Estimated by a model fitted to DFT

CsCl-type NdCd(111)/bcc W(111) interface by ML-predicted r2SCAN+rVV10 -> interfacial work of separation 3.4 J/m^2
Sc(0001)/BeO(11−20) (wurtzite type) interface by ML-predicted r2SCAN+rVV10 (remark: this method failed a lab check: a work of adhesion's change between two substrates) -> interfacial work of separation 1.3 J/m^2